Neural-network predictions for known or invented materials (not first-principles results).

ML-r2SCAN predicts that KAl2SbO6 (I4/mmm) has an ε_∞ (r2SCAN) of 2.88. ML-r2SCANh gives Tl2ZnB2O5 (P1) an optical dielectric constant of 3.59.